1. F-43m CdTe (111)B on top of I4/mmm La2O2Te (103): ML-r2SCAN+rVV10 (remark: this method failed a lab check) ideal work of separation 0.71 J/m^2
2. Pm-3m NbIr3 (110) on top of P-3m1 Pr2O3 (0001): ML-r2SCAN+rVV10 (remark: this method failed a lab check) ideal work of separation 2.14 J/m^2
3. Fd-3m SrPd2(111) on P21/c HfO2(11-1): ML-r2SCAN+rVV10 (remark: this method failed a lab check) ideal work of separation 1.18 J/m^2
4. Pnma LaBO3 (101) on top of P-3m1 CaI2 (0001): ML-r2SCAN+rVV10 (remark: this method failed a lab check) ideal work of separation 0.30 J/m^2
5. P63/mmc V2AlC (0001) on top of Pm-3m KHgF3 (100): ML-r2SCAN+rVV10 (remark: this method failed a lab check) ideal work of separation 4.49 J/m^2
6. Fd-3m YNi2(110) on P-3m1 NiTe2(0001): ML-r2SCAN+rVV10 (remark: this method failed a lab check) ideal work of separation 2.41 J/m^2
7. P6/mmm YSi2 (10-10) on top of Pnnm PtO2 (110): ML-r2SCAN+rVV10 (remark: this method failed a lab check) ideal work of separation 4.18 J/m^2
8. Fd-3m YNi2 (111) on top of Pnma GeSe (100): ML-r2SCAN+rVV10 (remark: this method failed a lab check) ideal work of separation 2.46 J/m^2
9. Fm-3m Li2Se (110) on top of P63/mmc Ta4AlC3 (0001), coincidence cell 2: ML-r2SCAN+rVV10 (remark: this method failed a lab check) ideal work of separation 1.66 J/m^2
10. P4/mmm TiAl(101) on Fd-3m ZnGa2O4(110): ML-r2SCAN+rVV10 (remark: this method failed a lab check) ideal work of separation 2.72 J/m^2
11. Im-3m Li(100) on F-43m ZnSe(100): ML-r2SCAN+rVV10 (remark: this method failed a lab check) ideal work of separation 1.79 J/m^2
12. Fm-3m Cu(111) on P63/mmc Ti(0001), fit 2: ML-r2SCAN+rVV10 (remark: this method failed a lab check) ideal work of separation 4.15 J/m^2
13. Fm-3m ThN (100) on top of P-4m2 Ga2AsP (100) [zincblende (110)], coincidence cell 3: ML-r2SCAN+rVV10 (remark: this method failed a lab check) ideal work of separation 1.74 J/m^2
14. Pnma PtSi (011) on top of P213 CoSi (100): ML-r2SCAN+rVV10 (remark: this method failed a lab check) ideal work of separation 2.70 J/m^2
15. Fd-3m MgAl2O4 (100) on top of F-43m AlP (100), coincidence cell 2: ML-r2SCAN+rVV10 (remark: this method failed a lab check) ideal work of separation 3.05 J/m^2
16. P-1 HfZrO4 (101) [baddeleyite (-101)] on top of Im-3m Ta (100): ML-r2SCAN+rVV10 (remark: this method failed a lab check) ideal work of separation 2.58 J/m^2
17. P63/mmc V2AlC (0001) on top of Fm-3m Cs2ZrCl6 (111): ML-r2SCAN+rVV10 (remark: this method failed a lab check) ideal work of separation 0.71 J/m^2
18. P63/m Si3N4 (10-10) on top of I4/mmm SrO2 (001): ML-r2SCAN+rVV10 (remark: this method failed a lab check) ideal work of separation 1.77 J/m^2
19. Cmcm DyCl3 (010) on top of Fm-3m Cu (111): ML-r2SCAN+rVV10 (remark: this method failed a lab check) ideal work of separation 0.42 J/m^2
20. Fm-3m Pt (110) on top of P63/mmc Sr (0001): ML-r2SCAN+rVV10 (remark: this method failed a lab check) ideal work of separation 3.70 J/m^2
21. Fm-3m Ac (111) on top of F-43m Li2AgSb (100): ML-r2SCAN+rVV10 (remark: this method failed a lab check) ideal work of separation 1.48 J/m^2
22. Pm-3m NdHg (110) on top of R-3m LaCuO2 (01-12): ML-r2SCAN+rVV10 (remark: this method failed a lab check) ideal work of separation 1.33 J/m^2
23. R-3m GeSb2Te4(0001) on Im-3m Mo(100): ML-r2SCAN+rVV10 (remark: this method failed a lab check) ideal work of separation 2.50 J/m^2
24. 6H SiC (0001)B on top of P-421m BaSe3 (100), coincidence cell 2: ML-r2SCAN+rVV10 (remark: this method failed a lab check) ideal work of separation 1.94 J/m^2
25. R3m BaTiO3 (11-20) on top of Pna21 MgSnAs2 (100): ML-r2SCAN+rVV10 (remark: this method failed a lab check) ideal work of separation 1.02 J/m^2
26. Cmcm YGe (010) on top of P3121 Te (10-10): ML-r2SCAN+rVV10 (remark: this method failed a lab check) ideal work of separation 1.82 J/m^2
27. Cmcm Zr3AlN (001) on top of Pnma SrSnO3 (010): ML-r2SCAN+rVV10 (remark: this method failed a lab check) ideal work of separation 3.73 J/m^2
28. Fm-3m Na2S (110) on top of I4/mmm Dy2O2Te (103): ML-r2SCAN+rVV10 (remark: this method failed a lab check) ideal work of separation 0.78 J/m^2
29. P-3m1 SrMg2Bi2(10-11) on P42/mnm SnO2(100): ML-r2SCAN+rVV10 (remark: this method failed a lab check) ideal work of separation 1.11 J/m^2
30. Fm-3m Fe3Si (110) on top of I-42d ZnGeAs2 (110): ML-r2SCAN+rVV10 (remark: this method failed a lab check) ideal work of separation 2.28 J/m^2
31. I-42d CuAlSe2 (110) on top of I-42d CuInS2 (110): ML-r2SCAN+rVV10 (remark: this method failed a lab check) ideal work of separation 1.34 J/m^2
32. Immm K2PtS2 (001) on top of R-3c GaF3 (11-20), coincidence cell 2: ML-r2SCAN+rVV10 (remark: this method failed a lab check) ideal work of separation 0.53 J/m^2